Estimated by a model fitted to DFT

RuAl(110) coating on PtCoO₂(11−20) (delafossite structure) | surrogate r²SCAN+rVV10 (remark: this method has passed no lab check, and failed one on pairs that react) | interfacial work of separation: 3.01 J m⁻²
SiO₂(101) [I-42d] grown on orthorhombic Si₂N₂O(010) | surrogate r²SCAN+rVV10 | interfacial work of separation: 2.88 J m⁻²